Surrogate-model predictions

{"compound": "m-HfO2", "system": "interstitial O with the Mg_Hf substitutional defect as its nearest neighbour", "method": "estimated HSE06", "remark": "shallow levels aren't counted", "transition level above valence band (-2/-4) [eV]": 3.04}